ML estimates for real and hypothetical materials (not first-principles results):

| compound | symmetry | case | functional | remark | result |
|---|---|---|---|---|---|
| zinc aluminum selenide | R-3m, No. 166 | Li_Zn | ML-DD-RSH-CAM | further charges may be stable | transition level above valence band (0/-1) 0.48 eV |
| Al1 Na1 Te2 | I-42d, No. 122 | Nd_Na | ML-r²SCAN+rVV10 with HSE06 band edges | further charges may be stable; 4f levels left out | transition level above valence band (+1/0) 2.19 eV |
| crystalline CdTi/a-HfO2 | - | - | ML-DFT-r2SCAN | a learned potential made the glass | unrelaxed work of separation 2.77 J/m² |
| Sr2ScGaO5 | Ima2 | N on O's site | ML-r²SCAN with HSE06 band edges | further charges may be stable | transition level above valence band (0/-1) 1.53 eV |
| Gd4InTeS2 | R-3 | - | ML-DFT-r2SCAN | - | shear modulus 38.0 GPa |
| Ba1 Se2 Zn1 | I-42d, No. 122 | Se_Ba | ML-DFT-HSE06 | further charges may be stable | transition level above valence band (+1/0) 0.31 eV |
| Ge1 S1 Se2 Tl2 | C2/m, No. 12 | (100) face | ML-DFT-r2SCAN | - | surface energy 0.12 J/m2 |
| Ba4 Ir1 | Cmce, No. 64 | (111) face | ML-r²SCAN+rVV10 | - | work function 2.35 eV |